Surrogate-model predictions

## Bi (0001) grown on Mg (10-10)
ML-r2SCAN+rVV10 results
ideal work of separation: 0.74 J m⁻²

## Fm-3m K2SnCl6(111) on P3121 BaZnO2(10-10)
ML-r2SCAN+rVV10 results
ideal work of separation: 0.55 J m⁻²

## Pm-3m CoAl(100) on I4/mcm CuAl2(211)
ML-r2SCAN+rVV10 results
ideal work of separation: 5.89 J m⁻²

## Bi (0001)/C40-structured TaSi2 (0001) interface
ML-r2SCAN+rVV10 results
remark: this method has passed no lab check, and failed one on pairs that react
ideal work of separation: 1.23 J m⁻²

## I4/mmm MoSi2(001) on R-3m RbLaSe2(0001)
ML-r2SCAN+rVV10 results
remark: this method failed a lab check: work of separation
ideal work of separation: 0.25 J m⁻²

## Fm-3m Co2MnSn(110) on P4/nmm LaOBr(001)
ML-r2SCAN+rVV10 results
remark: this method failed a lab check: work of separation
ideal work of separation: 0.34 J m⁻²

## Pt2Si (101) grown on Y4C5 (100)
ML-r2SCAN+rVV10 results
ideal work of separation: 2.06 J m⁻²

## Pm-3m HfIr3(111) on P4/mmm FePt(101)
ML-r2SCAN+rVV10 results
ideal work of separation: 4.87 J m⁻²

## LaCuO2 (01-12) grown on InGaO3 (11-20)
ML-r2SCAN+rVV10 results
ideal work of separation: 1.44 J m⁻²

## NdPt2 (110) grown on Ti2N (111)
ML-r2SCAN+rVV10 results
ideal work of separation: 3.72 J m⁻²

## Ta3AlC2 (0001) grown on TaSi2 (0001)
ML-r2SCAN+rVV10 results
ideal work of separation: 5.16 J m⁻²

## Fm-3m KI(100) on Fd-3m C(110)
ML-r2SCAN+rVV10 results
ideal work of separation: 0.41 J m⁻²

## P6/mmm HfB2(10-11) on Pbca ZnAs(001)
ML-r2SCAN+rVV10 results
remark: this method failed a lab check: work of separation
ideal work of separation: 1.83 J m⁻²

## I4/mmm VNi3(001) on Fd-3m LaRu2(100)
ML-r2SCAN+rVV10 results
ideal work of separation: 4.04 J m⁻²

## Pm-3m TmAu(110) on Fm-3m LiCl(100)
ML-r2SCAN+rVV10 results
remark: this method failed a lab check: work of separation
ideal work of separation: 0.54 J m⁻²

## Sr (111)/TaN (10−10) (tungsten carbide type) interface
ML-r2SCAN+rVV10 results
remark: this method has passed no lab check, and failed one on pairs that react
ideal work of separation: 2.02 J m⁻²

## TmNiSb (110) grown on MgO2H2 (0001)
ML-r2SCAN+rVV10 results
ideal work of separation: 0.7 J m⁻²

## Ir2P (100) grown on Ba2TiO4 (001)
ML-r2SCAN+rVV10 results
remark: this method failed a lab check: work of separation
ideal work of separation: 1.18 J m⁻²

## Cu3Au (111) grown on Sc5Si3 (0001)
ML-r2SCAN+rVV10 results
ideal work of separation: 2.74 J m⁻²

## ScPt3 (110) grown on La2BiO2 (103)
ML-r2SCAN+rVV10 results
ideal work of separation: 2.23 J m⁻²

## SrPd5 (0001) grown on Rb2S (111)
ML-r2SCAN+rVV10 results
remark: this method failed a lab check: work of separation
ideal work of separation: 1.36 J m⁻²

## Pd(001) on Na2O(110) (antifluorite structure)
ML-r2SCAN+rVV10 results
remark: this method failed a lab check: a work of adhesion's change between two substrates
ideal work of separation: 1.48 J m⁻²

## C2/c Ta6S(10-1) on Pm-3m TbMg(110)
ML-r2SCAN+rVV10 results
ideal work of separation: 2.59 J m⁻²

## Ima2 Ca2Al2O5(010) on P2/c InTaO4(010)
ML-r2SCAN+rVV10 results
ideal work of separation: 1.74 J m⁻²

## Ca (110) grown on Y2Si2O7 (110)
ML-r2SCAN+rVV10 results
remark: this method failed a lab check: work of separation
ideal work of separation: 0.99 J m⁻²

## fcc Co (110) grown on CrN (100)
ML-r2SCAN+rVV10 results
remark: this method failed a lab check: work of separation
ideal work of separation: 2.29 J m⁻²

## I4/mmm MoSi2(110) on I4/mmm La2BiO2(103)
ML-r2SCAN+rVV10 results
ideal work of separation: 1.55 J m⁻²

## HgPo (110) grown on Ca4P2O (001)
ML-r2SCAN+rVV10 results
remark: this method failed a lab check: work of separation
ideal work of separation: 0.99 J m⁻²

## I4/mmm Mn2Au(001) on Pm-3m Ba3SnO(100)
ML-r2SCAN+rVV10 results
ideal work of separation: 1.62 J m⁻²

## Fm-3m Ir(111) on Pm-3m SrZrO3(110)
ML-r2SCAN+rVV10 results
remark: this method failed a lab check: work of separation
ideal work of separation: 1.63 J m⁻²

## Fm-3m LaH2(111) on P63/mmc Ho(0001)
ML-r2SCAN+rVV10 results
ideal work of separation: 1.78 J m⁻²

## orthorhombic SrZrO3 (101) grown on Cu3TaSe4 (100)
ML-r2SCAN+rVV10 results
ideal work of separation: 1.07 J m⁻²